Estimated by a model fitted to DFT

crystal; theory; work of separation [J/m²]
hexagonal Ti2InN(0001) covered by cubic ZrRh3(110); ML-predicted r2SCAN+rVV10; 5.49
orthorhombic MoO3(100) covered by trigonal Sm2O2S(01-11); ML-predicted r2SCAN+rVV10; 0.82